Surrogate-model predictions

{"formula": "VP(10-10) on top of DyH2(111)", "xc": "estimated r2SCAN+rVV10", "separation work [J/m²]": 1.9}